Estimated by a model fitted to DFT

According to ML-predicted HSE06, C substituting for Se complexed with Br substituting for Se (C_Se–Br_Se) in Se1 Zn1 has a binding energy (positive if they attract) (between neutral defects) of 2.36 eV.
According to ML-predicted HSE06, H at an interstitial site complexed with Sc substituting for Si (H_i–Sc_Si) in 4H-SiC has a binding energy (positive if they attract) (between neutral defects) of 3.55 eV.
According to ML-estimated HSE06, vanadium at an interstitial site complexed with Fe substituting for Ga in As1 Ga1 has a binding energy (positive if they attract) (Fe_Ga(-1) + vanadium_i(+1) → Fe_Ga–vanadium_i(0)) of 0.77 eV.
At the surrogate HSE06 level, Co at an interstitial site complexed with substitutional N (Co_i–N_Si) in Si shows a binding energy (positive if they attract) (Fermi level at the conduction band's bottom) of 1.52 eV.
According to ML-predicted HSE06, a N-site vacancy complexed with I substituting for N (V_N–I_N) in β-Si3N4 has a binding energy (positive if they attract) (I_N(0) + v_N(-2) → I_N–v_N(-2)) of 2.5 eV.
At the ML-HSE06 level, Co at an interstitial site complexed with F substituting for O (Co_i–F_O) in m-HfO2 shows a binding energy (positive if they attract) (F_O(+1) + Co_i(0) → F_O–Co_i(+1)) of 0.15 eV.
At the surrogate HSE06 level, N on S's site next to Sn on Zn's site in zinc-blende ZnS in F-43m shows a binding energy (positive if they attract) (N_S(-1) + Sn_Zn(0) → N_S–Sn_Zn(-1)) of 0.71 eV.
According to surrogate HSE06, Zr substituting for Si complexed with Te substituting for O (Zr_Si–Te_O) in α-quartz SiO2 has a binding energy (positive if they attract) (Fermi level at mid-gap) of 0.49 eV.
According to surrogate HSE06, Ag on Mg's site next to N on O's site in MgO in Fm-3m has a binding energy (positive if they attract) (Ag_Mg(-1) + N_O(-1) → Ag_Mg–N_O(-2)) of -0.34 eV.
According to ML-predicted HSE06, O on C's site next to Sr on C's site in C in Fd-3m has a binding energy (positive if they attract) (O_C(+1) + Sr_C(+1) → O_C–Sr_C(+2)) of 4.53 eV.
According to ML-HSE06, C at an interstitial site complexed with Sc substituting for Ga (C_i–Sc_Ga) in Ga1 N1 has a binding energy (positive if they attract) (Sc_Ga(0) + C_i(-1) → Sc_Ga–C_i(-1)) of 0.65 eV.
At the ML-estimated HSE06 level, Zn substituting for Ge complexed with Ag substituting for Si (Zn_Ge–Ag_Si) in zinc-blende Si0.5Ge0.5 (ordered mixed crystal) shows a binding energy (positive if they attract) (Ag_Si(+1) + Zn_Ge(-2) + h⁺ → Ag_Si–Zn_Ge(0)) of 1.29 eV.
At the ML-HSE06 level, vanadium at an interstitial site complexed with C substituting for Be in wurtzite BeO shows a binding energy (positive if they attract) (Fermi level at the conduction band's bottom) of 2.32 eV.
At the ML-predicted HSE06 level, Sn substituting for Si complexed with Nb substituting for Hf (Sn_Si–Nb_Hf) in hafnon (HfSiO4) shows a binding energy (positive if they attract) (Fermi level at mid-gap) of 0.2 eV.
At the estimated HSE06 level, Ni at an interstitial site complexed with Fe at an interstitial site (Ni_i–Fe_i) in bixbyite Sc2O3 shows a binding energy (positive if they attract) (between neutral defects) of 0.5 eV.
According to ML-estimated HSE06, Ni at an interstitial site complexed with Hf substituting for Al (Ni_i–Hf_Al) in Al1 N1 has a binding energy (positive if they attract) (Hf_Al(+1) + Ni_i(+1) → Hf_Al–Ni_i(+2)) of -0.45 eV.
At the surrogate HSE06 level, Fe on Si's site next to interstitial vanadium (V, which isn't a vacancy) in Si2N2O in Cmc21 shows a binding energy (positive if they attract) (between neutral defects) of 5.19 eV.
At the ML-predicted HSE06 level, Ga on Ge's site next to Pt on Ge's site in diamond-cubic Ge in Fd-3m shows a binding energy (positive if they attract) (Ga_Ge(-1) + Pt_Ge(+1) → Ga_Ge–Pt_Ge(0)) of 0.51 eV.
At the surrogate HSE06 level, Sn substituting for In complexed with Hf substituting for In (Sn_In–Hf_In) in CuAu-type In0.5Ga0.5As (ordered mixed crystal) shows a binding energy (positive if they attract) (between neutral defects) of -0.27 eV.
At the ML-predicted HSE06 level, Ga substituting for Hf complexed with Ca substituting for Hf (Ga_Hf–Ca_Hf) in ordered Hf0.5Zr0.5O2 in #7 (ordered mixed crystal) shows a binding energy (positive if they attract) (between neutral defects) of 0.98 eV.
According to ML-estimated HSE06, C at an interstitial site complexed with In substituting for W (C_i–In_W) in 2H-WS2 has a binding energy (positive if they attract) (between neutral defects) of 2.74 eV.
At the ML-HSE06 level, Mn at an interstitial site complexed with In substituting for Ge (Mn_i–In_Ge) in alpha-quartz GeO2 shows a binding energy (positive if they attract) (In_Ge(0) + Mn_i(+2) → In_Ge–Mn_i(+2)) of 1.1 eV.
According to ML-HSE06, C on As's site next to Ga on B's site in cubic BAs in F-43m has a binding energy (positive if they attract) (between neutral defects) of 0.46 eV.
According to ML-HSE06, Ga substituting for F complexed with a Ca-on-F antisite (Ga_F–Ca_F) in Ca1 F2 in #225 has a binding energy (positive if they attract) (Ca_F(+3) + Ga_F(+2) → Ca_F–Ga_F(+5)) of 0.55 eV.
According to ML-HSE06, F at an interstitial site complexed with Sc substituting for Al (F_i–Sc_Al) in sapphire (Al2O3) has a binding energy (positive if they attract) (between neutral defects) of 0.63 eV.
At the surrogate HSE06 level, Co at an interstitial site complexed with a Sn-site vacancy (Co_i–V_Sn) in rutile SnO2 in #136 shows a binding energy (positive if they attract) (Fermi level at mid-gap) of 3.46 eV.
According to surrogate HSE06, vanadium at an interstitial site complexed with Na substituting for La in hexagonal La2O3 in #164 has a binding energy (positive if they attract) (Na_La(-2) + vanadium_i(+2) → Na_La–vanadium_i(0)) of 1.22 eV.
At the ML-HSE06 level, vanadium at an interstitial site complexed with Te substituting for O in baddeleyite (ZrO2) shows a binding energy (positive if they attract) (Te_O(+2) + vanadium_i(+3) → Te_O–vanadium_i(+5)) of -0.47 eV.
At the estimated HSE06 level, I on Te's site next to Mg on Cd's site in zinc-blende CdTe in F-43m shows a binding energy (positive if they attract) (I_Te(+1) + Mg_Cd(0) → I_Te–Mg_Cd(+1)) of 0.15 eV.
At the estimated HSE06 level, Co at an interstitial site complexed with La substituting for Y (Co_i–La_Y) in cubic Y2O3 shows a binding energy (positive if they attract) (La_Y(0) + Co_i(+3) → La_Y–Co_i(+3)) of 0.13 eV.
According to estimated HSE06, Te substituting for P complexed with Ba substituting for In (Te_P–Ba_In) in In1 P1 has a binding energy (positive if they attract) (Ba_In(0) + Te_P(+1) → Ba_In–Te_P(+1)) of 0.19 eV.
At the ML-estimated HSE06 level, N at an interstitial site complexed with W substituting for In (N_i–W_In) in c-In2O3 shows a binding energy (positive if they attract) (W_In(+3) + N_i(+1) → W_In–N_i(+4)) of -0.83 eV.